Within ML-PBEsol + SOC, La2YIr2Pd4 (space group Fd-3m) is found to have an electron-phonon resistivity at 300 K of 40.1 μΩ-cm.
BaB2O4 (space group P21/c) was studied in ML-r2SCAN+rVV10, where its electron band mass equals 1.08 m_0.